Surrogate-model predictions

formula; space group; system; functional; result
zirconium silicate (ZrSiO4); I41/amd; (Mg_Si + Fe_i) complex; ML-HSE06; binding energy (positive if they attract) (Mg_Si(0) + Fe_i(+2) → Mg_Si–Fe_i(+2)) 2.42 eV
CuAu-I ordered In0.5Ga0.5As; -; (C_As + Zr_In) complex, atomically ordered alloy; estimated HSE06; binding energy (positive if they attract) (Fermi level at mid-gap) 0.37 eV